Task: estimate the ML-r²SCAN result for orthorhombic Cu4La6Ru3TaY2 in Amm2.
Answer: formation energy -0.18 eV per atom

Task: estimate the ML-r²SCAN+rVV10 result for amorphous La2O3-Al2O3-Ta2O5 (molar ratio 51:35:14) (remark: a learned potential made the glass).
Answer: formation energy -3.51 eV/atom

Q: What does ML-r²SCAN with HSE06 band edges give for a Mg dopant on a Sc site in calcium ferrite-type strontium scandate (in the growth limit that most favours this defect) (remark: further charges may be stable)?
A: The formation energy with Fermi level in mid gap is -0.24 eV.

Q: What does ML-r²SCAN, quasi-harmonic to first order give for monoclinic Os4Re4ScW in Pm?
A: The mean linear thermal expansion at 300 K by r2SCAN is 5.6 10⁻⁶/K.

Task: estimate the ML-r²SCAN result for monoclinic BiCr5Te5 in Cm.
Answer: formation energy -0.32 eV per atom

Q: What does ML-r²SCAN+rVV10 give for tetragonal AgAsCu2O4 in P-42c?
A: The predicted band gap is 0.00 eV.

Task: estimate the ML-r²SCAN result for a neutral vacant O site in monoclinic SrAl2O4 (strontium aluminate) in P2_1/m (O-rich).
Answer: formation energy 7.15 eV

Q: What does ML-HSE give for a vacant Al site in tetragonal Ag2AlCrSe4 in P4/mcc (remark: further charges may be stable)?
A: The transition level above valence band (0/-1) is 0.21 eV.

Task: estimate the ML-r²SCAN result for monoclinic C2W in C2/m.
Answer: bulk modulus 333 GPa

Task: estimate the ML-r²SCAN with HSE06 band edges result for Ti2Ga3 on Ge (111) (remark: this method failed a lab check).
Answer: electron barrier 0.53 eV

Task: estimate the ML model of the study of adsorption in HSE06+D4 (starting from r²SCAN+rVV10's structures) result for the (001) surface of Mg3Sr in Cccm.
Answer: adsorption energy of CO by HSE06+D4 -1.00 eV

Task: estimate the ML-r²SCAN on a learned potential's paths result for Ru migration by the interstitial mechanism in LaTaNbRu2 in I-4m2 (path: the easiest).
Answer: migration barrier 0.56 eV